Machine-learning estimates, not calculations

ZrB2(0001)/TmAu(110) interface by surrogate r²SCAN+rVV10 → work of separation 3.61 J/m²
NiSi(001)/HfSiO4(110) interface by surrogate r²SCAN+rVV10 (remark: this method failed a lab check: work of separation) → work of separation 1.02 J/m²
Fm-3m LaTe(100) on P4/nmm PrOCl(001) by surrogate r²SCAN+rVV10 (remark: this method failed a lab check: work of separation) → work of separation 0.37 J/m²
film of Zn(0001) on Al-terminated 312 MAX-type Ti3AlC2(0001) by surrogate r²SCAN+rVV10 (remark: this method has passed no lab check, and failed one on pairs that react) → work of separation 1.79 J/m²
Cu2ZnGeTe4(001)/MgGeP2(001) interface by surrogate r²SCAN+rVV10 → work of separation 1.12 J/m²
P63/mmc La(0001) on F-43m BP(110) by surrogate r²SCAN+rVV10 (remark: this method failed a lab check: work of separation) → work of separation 2.54 J/m²
NiMnSb(100)/InSb(100) interface by surrogate r²SCAN+rVV10 (remark: this method failed a lab check: work of separation) → work of separation 1.9 J/m²
NbSi2(10-10)/Mo3Ge(100) interface by surrogate r²SCAN+rVV10 → work of separation 4.75 J/m²
Pt3Ge(112)/BaSe(100) interface by surrogate r²SCAN+rVV10 (remark: this method failed a lab check: work of separation) → work of separation 1.29 J/m²
Fm-3m AcH2(111) on Pm-3m ScPd3(110) by surrogate r²SCAN+rVV10 → work of separation 2.63 J/m²
ZnAs2(100)/MgSe(100) interface by surrogate r²SCAN+rVV10 → work of separation 0.4 J/m²
film of Sb(0001) on anti-anatase-type Mo2N(100) by surrogate r²SCAN+rVV10 (remark: this method has passed no lab check, and failed one on pairs that react) → work of separation 1.46 J/m²